# Properties predicted by machine learning for known or invented materials (not calculations)

Ti2Pd8Sb [C2/m] by ML-DFT-LDA → bulk modulus B_0 201 GPa
IrCuAl2 [P4/mmm] by ML-r2SCAN+rVV10 → bulk modulus B_0 194 GPa
monoclinic Be2 O4 S1 [P2/c] by ML-r2SCAN+rVV10 → bulk modulus B_0 79 GPa
K2Ba5Nb8O26 [Immm] by ML-r²SCAN → bulk modulus B_0 82 GPa
monoclinic Ca2 Ni3 P4 Zn1 [C2/m] by ML-r²SCAN → bulk modulus B_0 112 GPa
orthorhombic Ga2 N3 Si1 [Pmc2₁] by ML-r²SCAN → bulk modulus B_0 185 GPa
cubic Au6 Cd3 S8 Se4 [Fd3̄m] by ML-r²SCAN → bulk modulus B_0 62 GPa
rhombohedral In2 O12 W3 [R3̄c] by ML-r²SCAN → bulk modulus B_0 35.0 GPa
Sr3P8WO8 [P-42m] by ML-r²SCAN → bulk modulus B_0 49.2 GPa
orthorhombic Br1 F6 La1 Ti1 [Pnma] by ML-r²SCAN → bulk modulus B_0 55 GPa
tetragonal Ge2 Nb2 Ta1 [P4/mbm] by ML-r²SCAN → bulk modulus B_0 194 GPa
monoclinic C2 Eu1 O6 Rb2 [P2₁/m] by ML-r2SCAN+U+rVV10 → bulk modulus B_0 42.2 GPa
CoAlIn2 [P42/mnm] by ML-r²SCAN → bulk modulus B_0 91 GPa
tetragonal Fe3 O1 Ti4 [P4/mmm] by ML-r²SCAN → bulk modulus B_0 157 GPa
Hf6Nb6SIN2 [C2/m] by ML-r²SCAN → bulk modulus B_0 132 GPa
monoclinic Hg1 Li2 Se4 Si1 [P2₁] by ML-r2SCAN+rVV10 → bulk modulus B_0 34.5 GPa
rhombohedral As1 Fe3 Lu9 N9 Se3 Zn3 [R3m] by ML-r²SCAN → bulk modulus B_0 130 GPa
orthorhombic Ba1 Cr2 O4 [Pmmn] by ML-r2SCAN+U → bulk modulus B_0 125 GPa
hexagonal Au2 In12 Pd10 Tc1 [P6̄c2] by ML-r²SCAN → bulk modulus B_0 119 GPa
monoclinic Hf2 Nb3 Si4 [P2₁/c] by ML-r²SCAN → bulk modulus B_0 187 GPa
Rb2NiS2 [Cmcm] by ML-r²SCAN → bulk modulus B_0 25.4 GPa
tetragonal Bi2 In1 [P4/nmm] by ML-r²SCAN → bulk modulus B_0 37.5 GPa
cubic Be2 Ca1 Ga9 [Ia3̄] by ML-r²SCAN → bulk modulus B_0 66 GPa
YBaGe [I4/mmm] by ML-r²SCAN → bulk modulus B_0 37.6 GPa